ML-DFT-r2SCAN gives the aluminum–nickel anti-site defect pair in LaNi2Al [Pmma] (charge: 0) a formation energy of a pair of neighbouring anti-site defects of 0.99 eV.
ML-DFT-r2SCAN predicts that the iridium–cobalt anti-site defect pair in CoIr3 [Pm-3m] (charge: 0) has a formation energy of a pair of neighbouring anti-site defects of 0.23 eV.
ML-DFT-r2SCAN predicts that the manganese–tantalum anti-site defect pair in TaMn2B4 [Immm] (charge: 0) has a formation energy of a pair of neighbouring anti-site defects of 1.75 eV.
ML-DFT-r2SCAN gives Mn and N on each other's sites in MnBe8Mo3N10 [P4/mmm] (charge: 0) a formation energy of a pair of neighbouring anti-site defects of 7.31 eV.
ML-DFT-r2SCAN gives the hafnium–tantalum anti-site defect pair in Hf4Ta7Ga16Au [I4/mmm] (charge: 0) a formation energy of a pair of neighbouring anti-site defects of -0.03 eV.
ML-DFT-r2SCAN gives Sn and Cu on each other's sites in Ca2CuSn [P4/mmm] (charge: 0) a formation energy of a pair of neighbouring anti-site defects of 0.59 eV.
ML-DFT-r2SCAN gives the cesium–phosphorus anti-site defect pair in Cs3Li2MgPSeS [P4/nmm] (charge: 0) a formation energy of a pair of neighbouring anti-site defects of 4.14 eV.
ML-DFT-r2SCAN gives Ru and Sm on each other's sites in Sm6RuO12 [R-3] (charge: 0) a formation energy of a pair of neighbouring anti-site defects of 2.16 eV.
ML-DFT-r2SCAN gives the nickel–manganese anti-site defect pair in orthorhombic MnNiSi (charge: 0) a formation energy of a pair of neighbouring anti-site defects of 1.24 eV.
ML-DFT-r2SCAN predicts that the arsenic–yttrium anti-site defect pair in Y4As3N [P-43m] (charge: 0) has a formation energy of a pair of neighbouring anti-site defects of 6.72 eV.
ML-r2SCAN+U gives Cr and Mn on each other's sites in Mg2MnCrO6 [P-1] (charge: 0) a formation energy of a pair of neighbouring anti-site defects of -0.07 eV.
ML-DFT-r2SCAN predicts that the copper–sulfur anti-site defect pair in Cu3Nb2N3S [Cmcm] (charge: 0) has a formation energy of a pair of neighbouring anti-site defects of 2.49 eV.